compound  theory  remark  W_sep (unrelaxed) [J/m^2]
Co3Ba on amorphous Al2O3  ML-r²SCAN  a learned potential made the glass  1.59
crystalline Ta₃NbN₄–a-HfO₂ interface, with 7 interfacial O atoms per nm²  ML-r²SCAN  a learned potential made the glass  4.40
Sb₃Tl–a-Al₂O₃ interface  ML-r²SCAN  a learned potential made the glass  0.33
CaHf–a-ZrO₂ interface, with 2 interfacial O atoms per nm²  ML-r²SCAN  a learned potential made the glass  3.90